| compound | symmetry | theory | remark | highest zone-center phonon frequency [cm-1] |
|---|---|---|---|---|
| monoclinic Cl6IrLi | C2 | ML-r2SCAN+rVV10 | without LO-TO splitting | 386 |
| rhombohedral As2F7HfLu3 | R3m | ML-r2SCAN | without LO-TO splitting | 494 |
| beta-C2O4Zn | - | ML-r2SCAN+rVV10 | without LO-TO splitting | 1697 |
| Y2ZnO4 | C2/m | ML-r2SCAN+rVV10 | without LO-TO splitting | 710 |
| monoclinic F8Sb2V | C2/c | ML-r2SCAN+U | without LO-TO splitting | 569 |
| rhombohedral Co2O6SbSr | R3 | ML-r2SCAN+U | without LO-TO splitting | 672 |
| monoclinic AlInMgO8Zn4 | P2/m | ML-HSE06 | without LO-TO splitting | 690 |
| triclinic O24P6Ti4Zn | P-1 | ML-r2SCAN+U | without LO-TO splitting | 1248 |